Output of a DFT surrogate for real and hypothetical materials (not first-principles results).

At the ML-r2SCAN with HSE06 band edges level, the aluminum nitride (0001)/ZrCu5 interface (remark: this method failed a lab check) shows an n-type Schottky barrier height of 2.8 eV.

According to ML-r2SCAN with HSE06 band edges, the cadmium telluride (001)/FeCo2Al interface (remark: this method failed a lab check) has an n-type Schottky barrier height of 0.5 eV.

According to ML-r2SCAN with HSE06 band edges, the aluminum nitride (000-1)/Ti2Pd3 interface (remark: this method failed a lab check) has an n-type Schottky barrier height of 2.3 eV.

According to ML-r2SCAN with HSE06 band edges, the indium phosphide (110)/gadolinium interface (remark: this method failed a lab check; 4f levels left out) has an n-type Schottky barrier height of 0.2 eV.

According to ML-r2SCAN with HSE06 band edges, the N-terminated diamond(001)/VNi2 interface (remark: this method failed a lab check) has an n-type Schottky barrier height of 3.3 eV.

According to ML-r2SCAN with HSE06 band edges, Pd2Si on c-BN(110) (remark: this method failed a lab check) has an n-type Schottky barrier height of 2.6 eV.

According to ML-r2SCAN with HSE06 band edges, the 3C-SiC(001)/Ta2Co interface (remark: this method failed a lab check) has an n-type Schottky barrier height of 0.5 eV.

At the ML-r2SCAN with HSE06 band edges level, the aluminum nitride (0001)/IrGa interface (remark: this method failed a lab check) shows an n-type Schottky barrier height of 2.8 eV.

According to ML-r2SCAN with HSE06 band edges, the silicon(111)/yttrium diboride interface (remark: this method failed a lab check) has an n-type Schottky barrier height of 0.4 eV.

At the ML-r2SCAN with HSE06 band edges level, the silicon(110)/vanadium diboride interface (remark: this method failed a lab check) shows an n-type Schottky barrier height of 0.5 eV.

According to ML-r2SCAN with HSE06 band edges, the zinc oxide (000-1)/platinum ditelluride interface (remark: this method failed a lab check) has an n-type Schottky barrier height of 1.5 eV.

According to ML-r2SCAN with HSE06 band edges, the SiGe(110)/tungsten mononitride interface (remark: this method failed a lab check) has an n-type Schottky barrier height of 0.5 eV.

At the ML-r2SCAN with HSE06 band edges level, the zinc oxide (000-1)/cobalt distannide interface (remark: this method failed a lab check) shows an n-type Schottky barrier height of 0.4 eV.

At the ML-r2SCAN with HSE06 band edges level, the indium arsenide (001)/Ti2Pd3 interface (remark: this method failed a lab check) shows an n-type Schottky barrier height of -0.4 eV.

At the ML-r2SCAN with HSE06 band edges level, the aluminum nitride (0001)/tantalum carbide interface (remark: this method failed a lab check) shows an n-type Schottky barrier height of 2.0 eV.

At the ML-r2SCAN with HSE06 band edges level, the cadmium sulfide (0001)/Pt2Ga3 interface (remark: this method failed a lab check) shows an n-type Schottky barrier height of 0.3 eV.